{"compound": "LaIr2MgP", "space_group": "I4mm", "method": "ML-r2SCAN meta-GGA", "Re(ε) at 633 nm": 5}
{"compound": "Ta4MnSn", "space_group": "P4/mcc", "method": "ML-r2SCAN meta-GGA", "elastic constant C33 [GPa]": 310}
{"compound": "CaCu2S2 (calcium copper sulfide)", "space_group": "P-3m1, no. 164", "method": "ML-r2SCAN meta-GGA", "predicted direct band gap deformation potential ∂E_g,dir/∂ln V [eV]": -4.7}
{"compound": "Pd3Pt2Rh intermetallic", "space_group": "Cmmm, no. 65", "method": "ML-r2SCAN meta-GGA", "total density of states (TDOS) at E_F [per eV per atom]": 1.3}
{"compound": "Na2TiF6", "space_group": "P-31m", "method": "ML-r2SCAN shifted to the HSE06 gap", "n at 589 nm": 1.5}
{"compound": "Y2PtAu intermetallic", "space_group": "P2_1/m, no. 11", "method": "ML-r2SCAN meta-GGA", "A_U": 0.7}
{"compound": "Ca3Zn2Ni3 intermetallic", "space_group": "R-3, no. 148", "method": "ML-r2SCAN meta-GGA", "interband ε_2 at 1 eV": 32}
{"compound": "AlFeCu2Pd2Pt2", "space_group": "I-4m2, no. 119", "method": "ML-r2SCAN meta-GGA", "N(E_F) including spin-orbit coupling [per eV per atom]": 0.33}
{"compound": "MgAl8Fe6Sn2 intermetallic", "space_group": "P4/mmm, no. 123", "method": "ML-r2SCAN meta-GGA", "reflectance at a wavelength of 550 nm [%]": 52}
{"compound": "Co2TiGa intermetallic", "space_group": "P4/mmm, no. 123", "method": "ML-r2SCAN meta-GGA", "unscreened free-carrier plasma energy ħω_p [eV]": 3.8}
{"compound": "HfNb3O6 (hafnium niobium oxide)", "space_group": "R-3, no. 148", "method": "ML-r2SCAN meta-GGA", "cohesive energy E_c [eV/atom]": 7.1}
{"compound": "Sb(0001) in contact with C49-type TiSi2(010)", "method": "ML-r2SCAN+rVV10", "interfacial distance [Å]": 2.1}